Machine-learning estimates, not calculations

Formula & Symmetry & System & Functional & Remark & Result \\
\hline
zinc-blende InP & #216 & Li$_{\mathrm{In}}$-S$_{\mathrm{P}}$ complex & ML-HSE & - & binding energy E$_b$ for (Li$_{\mathrm{In}}$-S$_{\mathrm{P}}$)$^{-}$ from Li$_{\mathrm{In}}^{2-}$ + S$_{\mathrm{P}}^{+}$ (isolated defects minus complex) 1.04 eV \\
monoclinic ordered Hf$_{0.5}$Zr$_{0.5}$O$_2$ & #7 & Ag$_{\mathrm{Hf}}$-C$_{\mathrm{O}}$ complex, an ordered alloy & ML-predicted HSE & shallow levels aren't counted & E(3+/+) - E$_{VBM}$ 2.63 eV \\
anatase (TiO$_2$) & - & Cl$_{\mathrm{O}}$-Y$_{\mathrm{Ti}}$ complex & surrogate HSE & shallow levels aren't counted & E(6+/2+) - E$_{VBM}$ 0.85 eV \\
alpha-Ge & - & Ru$_{\mathrm{Ge}}$-Cu$_{\mathrm{i}}$ complex & ML-predicted HSE & - & binding energy E$_b$ for (Ru$_{\mathrm{Ge}}$-Cu$_{\mathrm{i}}$)$^{0}$ from Ru$_{\mathrm{Ge}}^{0}$ + Cu$_{\mathrm{i}}^{+}$ + e⁻ (isolated defects minus complex) 0.42 eV \\
polar orthorhombic HfO$_2$ & - & Au hopping between interstitial positions, q=+2 & estimated r²SCAN & - & migration barrier 1.72 eV \\
c-In$_2$O$_3$ & - & Zn$_{\mathrm{In}}$-C$_{\mathrm{i}}$ complex & ML-HSE & - & binding energy E$_b$ for (Zn$_{\mathrm{In}}$-C$_{\mathrm{i}}$)$^{3+}$ from Zn$_{\mathrm{In}}^{-}$ + C$_{\mathrm{i}}^{4+}$ (isolated defects minus complex) 3.08 eV \\
rutile GeO$_2$ & - & migration of the N$_{\mathrm{O}}$–V$_{\mathrm{O}}$ pair, q=+3 & surrogate r²SCAN & - & migration barrier 2.07 eV \\
cubic MgO & #225 & Cl$_{\mathrm{O}}$-Mn$_{\mathrm{i}}$ complex & estimated HSE & shallow levels aren't counted & E$_{CBM}$ - E(2+/+) 2.41 eV \\
fluorite-type CaF$_2$ & - & Hf hopping between interstitial positions, q=+4 & estimated r²SCAN & - & migration barrier 2.91 eV \\
β-Ga$_2$O$_3$ & #12 & Fe$_{\mathrm{Ga}}$-Si$_{\mathrm{Ga}}$ complex & ML-HSE & - & binding energy E$_b$ for (Fe$_{\mathrm{Ga}}$-Si$_{\mathrm{Ga}}$)$^{+}$ from Fe$_{\mathrm{Ga}}^{0}$ + Si$_{\mathrm{Ga}}^{+}$ (isolated defects minus complex) 0.02 eV \\
diamond cubic Si & #227 & C$_{\mathrm{Si}}$-P$_{\mathrm{Si}}$ complex & surrogate HSE & shallow levels aren't counted & E$_{CBM}$ - E(+/0) 0.48 eV \\
wurtzite ZnO & - & Cd$_{\mathrm{Zn}}$-Te$_{\mathrm{O}}$ complex & surrogate HSE & shallow levels aren't counted & E$_{CBM}$ - E(+/0) 1.87 eV \\